Predictions of a model fitted to DFT for possibly hypothetical materials (not calculations).

When samarium at the aluminum position in aluminum(III) oxide [R-3c] (under the most favorable growth conditions for the defect) is calculated with ML-r2SCAN with HSE06 band edges (remark: further charges may be stable), the E_form (E_F at midgap) is 3.66 eV.